Machine-learning estimates, not calculations

crystal	symmetry	system	theory	remark	result
tetragonal rutile tin dioxide	-	H interstitial complexed with the Ni interstitial	ML-predicted hybrid DFT (HSE06)	-	binding energy (positive if they attract) (between neutral defects) 0.35 eV
diamond (carbon)	-	Al at a substitutional site complexed with the Fe interstitial	ML-predicted hybrid DFT (HSE06)	-	binding energy (positive if they attract) (Al_C(-1) + Fe_i(+1) → Al_C–Fe_i(0)) 1.72 eV
ZB indium phosphide	-	Ge at the In position complexed with S at the P position	ML-hybrid DFT (HSE06)	shallow levels aren't counted	transition level above valence band (+2/0) 1.19 eV
wurtzite aluminum nitride	P6_3mc	vacant N site complexed with the Cr interstitial	ML-estimated hybrid DFT (HSE06)	shallow levels aren't counted	transition level above valence band (+4/+3) 0.08 eV
wurtzite gallium nitride	P6_3mc	Li at the Ga position complexed with Se at the N position	surrogate hybrid DFT (HSE06)	shallow levels aren't counted	transition level above valence band (0/-1) 0.85 eV
alpha-quartz silica	-	Mg at the Si position complexed with Sc at the Si position	estimated hybrid DFT (HSE06)	-	binding energy (positive if they attract) (Mg_Si(+1) + Sc_Si(0) → Mg_Si–Sc_Si(+1)) 2.01 eV
rhombohedral LaAlO3	R-3c	Hf on La's site next to Ni on Al's site	ML-estimated hybrid DFT (HSE06)	-	binding energy (positive if they attract) (Hf_La(+1) + Ni_Al(+2) → Hf_La–Ni_Al(+3)) -0.02 eV
β-gallium oxide	C2/m	C at the Ga position complexed with Mo at the Ga position	surrogate hybrid DFT (HSE06)	shallow levels aren't counted	transition level above valence band (+3/+2) 1.92 eV